Zn₀.₆₈₇₅Mg₀.₃₁₂₅S₀.₁₂₅Te₀.₈₇₅/InAs heterojunction on InAs(001); ML-HSE06+SOC (remark: this method failed a lab check); electron barrier from the first layer into the second -1.46 eV